Learned estimates of DFT results for materials that may not exist (not first-principles results):

Within ML-HSE06, zinc orthotitanate (space group Fd3̄m) is found to have a high-frequency dielectric constant of 4.2.

LiDyNiMoO₆ (space group P2₁) was studied in ML-r2SCAN+U and HSE06, where its high-frequency dielectric constant equals 4.7.

Within ML-HSE06, Sr₃PbSe₃S (space group Pm3̄m) is found to have a high-frequency dielectric constant of 7.1.

Within ML-r2SCAN and r2SCAN+rVV10, Rb₃Mg₈BTe₆Se₅ (space group Pm) is found to have a high-frequency dielectric constant of 4.5.

PbNi(SO4)2 (space group C2/m) was studied in ML-HSE06, where its high-frequency dielectric constant equals 3.0.

Ca₆MgCdTe₈ (space group C2) was studied in ML-HSE06, where its high-frequency dielectric constant equals 6.4.

Within ML-r2SCAN, LiSrCl3 (space group R3c) is found to have a r2SCAN electronic dielectric constant of 2.7.

TlH₅C₄N₂ (space group Cm) was studied in ML-r2SCAN, where its high-frequency dielectric constant equals 3.2.